# A fitted model's guesses for materials that may not exist (not first-principles results)

Compound; Symmetry; Theory; Poisson ratio
Ca-In-Pd-Rh compound Ca6In9PdRh2; #147; ML-r2SCAN; 0.311
Ca-Ag-In compound CaAg4In; #216; ML-r2SCAN; 0.344
AsCuZnSiO4; I-4m2; ML-r²SCAN+rVV10; 0.354
YSc2ZrN4 (yttrium scandium zirconium nitride); #160; ML-r2SCAN; 0.201
La-Ag-Ni-Ga compound La2AgNi4Ga3; #115; ML-r2SCAN; 0.419
Ta4CoBiP (tantalum cobalt bismuth phosphide); #157; ML-r2SCAN; 0.305
CrPd4Pt; C2/m; ML-r2SCAN; 0.350
Cu2TiO5 (copper titanium oxide); #15; ML-r2SCAN; 0.302
Ni6SiO8; #216; ML-r2SCAN; 0.305
Ag-Ti-Ir-Al compound AgTiIr2Al; #119; ML-r2SCAN; 0.359
Sc5Rh4Ag; P4/mmm; ML-r2SCAN; 0.315
YWC2 (yttrium tungsten carbide); #62; ML-r2SCAN; 0.263
FrTh2(PO4)3; #15; ML-r2SCAN; 0.288
Y5SbTe4; I4/mmm; ML-r2SCAN; 0.296
Mg2Mn3O8 (magnesium manganese oxide); #186; ML-r²SCAN+U; 0.293
TbOsB4; Pbam; ML-r2SCAN; 0.181
Ba4P2Se; #141; ML-r²SCAN+rVV10; 0.384
NZrSn2Te8; #119; ML-r2SCAN; 0.292
Fe-Rh-Gd compound FeRh4Gd2; #166; ML-r2SCAN; 0.363
Y-Pd-Sn compound Y2PdSn2; #12; ML-r2SCAN; 0.295
LaMg2Al2Ga3Pd2; #12; ML-r2SCAN; 0.266
NaPrSe2 (sodium praseodymium selenide); #166; ML-r²SCAN+rVV10; 0.239
Pt-Zn-Sn compound Pt2ZnSn2; #164; ML-r2SCAN; 0.364
Zr-Pt-Au compound ZrPt2Au; #12; ML-r2SCAN; 0.341